Estimated by a model fitted to DFT

Im-3m Mo(110) on I-4 ZnAl2Se4(001) was studied in ML-r²SCAN+rVV10 (remark: this method failed a lab check: work of separation), where its ideal work of separation equals 1.9 J/m2. the orthorhombic NiSi(001)/hexagonal ZrB2(11-20) interface was studied in ML-r²SCAN+rVV10, where its ideal work of separation equals 3.7 J/m2. Within ML-r²SCAN+rVV10, the tetragonal Ni2B(110)/hexagonal Ti2InN(0001) interface is found to have an ideal work of separation of 5.1 J/m2. P63/mmc TiSe(10-10) on P42/mnm ZnSb2O6(100) was studied in ML-r²SCAN+rVV10 (remark: this method failed a lab check: work of separation), where its ideal work of separation equals 2.5 J/m2. Within ML-r²SCAN+rVV10, the trigonal IrGe4(10-11)/hexagonal CuS(0001) interface is found to have an ideal work of separation of 1.4 J/m2. Within ML-r²SCAN+rVV10, Pnma ZrGe(110) on P63/mmc PtSn(10-10) is found to have an ideal work of separation of 2.1 J/m2. the Ag(111)/MgWO4(−111) (wolframite type) interface was studied in ML-r²SCAN+rVV10 (remark: this method failed a lab check: a work of adhesion's change between two substrates), where its ideal work of separation equals 0.5 J/m2. the trigonal Ta2C(10-10)/tetragonal Ti5Te4(110) interface was studied in ML-r²SCAN+rVV10, where its ideal work of separation equals 2.1 J/m2. Within ML-r²SCAN+rVV10, the C15 NdMg2(110)/rhombohedral NaInSe2(10-14) interface (remark: this method failed a lab check: work of separation) is found to have an ideal work of separation of 1.6 J/m2. Pnma MgB4(101) on Fm-3m BaS(100) was studied in ML-r²SCAN+rVV10, where its ideal work of separation equals 1.3 J/m2. I4/mmm MoSi2(001) on Fm-3m CaF2(111) was studied in ML-r²SCAN+rVV10 (remark: this method failed a lab check: work of separation), where its ideal work of separation equals 0.5 J/m2. the hexagonal ZrNi3(10-11)/hexagonal Ta2GaC(0001) interface was studied in ML-r²SCAN+rVV10, where its ideal work of separation equals 5.5 J/m2. Within ML-r²SCAN+rVV10, Fm-3m PtIn2(110) on Fm-3m MgSe(100) (remark: this method failed a lab check: work of separation) is found to have an ideal work of separation of 0.6 J/m2. Within ML-r²SCAN+rVV10, Fd-3m SrPd2(100) on I-42d CuInTe2(001) (remark: this method failed a lab check: work of separation) is found to have an ideal work of separation of 2.1 J/m2. the rhombohedral SrSn2As2(0001)/cubic LaRu2(111) interface was studied in ML-r²SCAN+rVV10, where its ideal work of separation equals 1.5 J/m2. Within ML-r²SCAN+rVV10, the cubic YIr2(111)/cubic ScSe(100) interface is found to have an ideal work of separation of 2.3 J/m2. Within ML-r²SCAN+rVV10, the cubic SrF2(111)/tetragonal ZnSnP2(110) interface is found to have an ideal work of separation of 0.3 J/m2. the tetragonal CoPt(101)/α-Ta(100) interface was studied in ML-r²SCAN+rVV10, where its ideal work of separation equals 4.8 J/m2. the trigonal Te(10-10)/pyrochlore Ca2Ta2O7(100) interface was studied in ML-r²SCAN+rVV10, where its ideal work of separation equals 0.3 J/m2. Within ML-r²SCAN+rVV10, the hexagonal Ru(10-11)/cubic ZnS(100) interface (remark: this method failed a lab check: work of separation) is found to have an ideal work of separation of 2.5 J/m2. Within ML-r²SCAN+rVV10, the B2 YAg(111)/monoclinic In2Ge2O7(010) interface (remark: this method failed a lab check: work of separation) is found to have an ideal work of separation of 3.1 J/m2. the L10 NbIr(110)/tetragonal SrO2(001) interface was studied in ML-r²SCAN+rVV10 (remark: this method failed a lab check: work of separation), where its ideal work of separation equals 4.8 J/m2. Within ML-r²SCAN+rVV10, the tetragonal TiAl3(101)/hexagonal Tc(10-11) interface is found to have an ideal work of separation of 4.5 J/m2. P213 PtAl(100) on Fm-3m KI(100) was studied in ML-r²SCAN+rVV10 (remark: this method failed a lab check: work of separation), where its ideal work of separation equals 0.6 J/m2.